## CaSO4(001) (Cmcm) on top of PtCoO2(01-12) (R-3m)
ML-r²SCAN+rVV10 results
remark: this method failed a lab check
W_sep: 0.67 J/m^2

## Li(100) (Im-3m) on top of ZrS3(001) (P21/m)
ML-r²SCAN+rVV10 results
remark: this method failed a lab check
W_sep: 1.95 J/m^2

## AgAlS2(101) (I-42d) on top of TiAlN2(110) (P4/mmm) [rock salt (100)], fit 3
ML-r²SCAN+rVV10 results
remark: this method failed a lab check
W_sep: 1.21 J/m^2

## V2B3(010) (Cmcm) on top of Gd3NbO7(100) (Cmcm)
ML-r²SCAN+rVV10 results
remark: this method failed a lab check
W_sep: 1.86 J/m^2

## P21/c La2SiO5(010) on Fm-3m Cu(111)
ML-r²SCAN+rVV10 results
remark: this method failed a lab check
W_sep: 1.02 J/m^2

## Bi2In4S9(001) (P21/m) on top of Si(110) (Fd-3m)
ML-r²SCAN+rVV10 results
remark: this method failed a lab check
W_sep: 1.58 J/m^2

## Rb2PtS2(001) (Immm) on top of Al2O3(01-12) (R-3c)
ML-r²SCAN+rVV10 results
remark: this method failed a lab check
W_sep: 0.40 J/m^2

## ZnTe(110) (F-43m) on top of K2Te(110) (Fm-3m)
ML-r²SCAN+rVV10 results
remark: this method failed a lab check
W_sep: 0.43 J/m^2

## NiSb(10-10) (P63/mmc) on top of Mg(0001) (P63/mmc), fit 4
ML-r²SCAN+rVV10 results
remark: this method failed a lab check
W_sep: 1.39 J/m^2

## NbN(100) (Fm-3m) on top of SiO2(001) (P41212)
ML-r²SCAN+rVV10 results
remark: this method failed a lab check
W_sep: 1.94 J/m^2

## Nb3Te(100) (Pm-3n) on top of C(111) (Fd-3m)
ML-r²SCAN+rVV10 results
remark: this method failed a lab check
W_sep: 5.44 J/m^2

## CaO(100) (Fm-3m) on top of B6P(10-11) (R-3m), fit 2
ML-r²SCAN+rVV10 results
remark: this method failed a lab check
W_sep: 0.58 J/m^2

## AlP(110) (F-43m) on top of CoF2(100) (P42/mnm)
ML-r²SCAN+rVV10 results
remark: this method failed a lab check
W_sep: 1.35 J/m^2

## InGaN2(010) (Pmc21) [wurtzite (10-10)] on top of GaP(110) (F-43m), fit 2
ML-r²SCAN+rVV10 results
remark: this method failed a lab check
W_sep: 1.58 J/m^2

## HoRh(110) (Pm-3m) on top of Li3As(0001) (P63/mmc)
ML-r²SCAN+rVV10 results
remark: this method failed a lab check
W_sep: 1.13 J/m^2

## W(111) (Pm-3n) on top of Cu2CdSiS4(010) (Pmn21)
ML-r²SCAN+rVV10 results
remark: this method failed a lab check
W_sep: 2.54 J/m^2

## ZnTe(110) (F-43m) on top of Ba4Sb2O(001) (I4/mmm)
ML-r²SCAN+rVV10 results
remark: this method failed a lab check
W_sep: 0.44 J/m^2

## Ni3Sn4(100) (C2/m) on top of HfZrO4(001) (P21) [ferroelectric hafnia (100)]
ML-r²SCAN+rVV10 results
remark: this method failed a lab check
W_sep: 1.34 J/m^2

## SiO2(100) (I-42d) on top of SiO2(01-11) (P3221)
ML-r²SCAN+rVV10 results
remark: this method failed a lab check
W_sep: 3.44 J/m^2

## HfO2(001) (P42/nmc) on top of SrNbO3(010) (Pnma)
ML-r²SCAN+rVV10 results
remark: this method failed a lab check
W_sep: 1.89 J/m^2

## LaCuO2(01-12) (R-3m) on top of SrZrO3(001) (Pnma)
ML-r²SCAN+rVV10 results
remark: this method failed a lab check
W_sep: 1.34 J/m^2

## CdTe(110) (F-43m) on top of Ca2ZnN2(001) (I4/mmm)
ML-r²SCAN+rVV10 results
remark: this method failed a lab check
W_sep: 0.52 J/m^2

## F-43m YNiSb(110) on Fm-3m Cu(111), fit 3
ML-r²SCAN+rVV10 results
remark: this method failed a lab check
W_sep: 2.48 J/m^2

## InNbO4(11-1) (P2/c) on top of CaMg2Sb2(10-11) (P-3m1)
ML-r²SCAN+rVV10 results
remark: this method failed a lab check
W_sep: 0.97 J/m^2